Estimates, from a fitted model

ML-estimated modulus of compression [GPa]
La₃O₁₂Sm₅ | 133
Ga₂Si₀.₉₃₅O₅.₂₃F₀.₇₇H₀.₄₀₈ | 145
LiNa₃O₆Rh₂ | 89
Sb1.35As0.65 | 43.1
AlIr₂Mn | 249
BSc₂ | 90
BaC₆H₁₀O₁₁Zn | 22.0
Fe₃N₀.₄As₀.₇ (P6₃22, no. 182) | 144
Ba0.04Eu0.96 | 11.9
F₆MgZr | 54
NiP₃Sn₃ (P2₁, no. 4) | 75
In₂P | 50
H₆OTi₂ | 94
Ni₀.₀₈Cu₁.₉₂O | 115
Cr₂O₁₂Si₃Sr₃ | 146
Co₄H₂O₅ | 118
Ir₄La₆O₁₇ | 152
BaLa2W4O16 | 80
Er₀.₉Y₀.₁ | 43.6
Ir₀.₇Ni₀.₃ | 303
AlC₂Mo₅ | 250
NbC₀.₈₆₇₆Cu₀.₀₉₆₄ | 252
Bi0.83Sb0.17 | 34.3
BaLu₂O₇Sc₂ | 146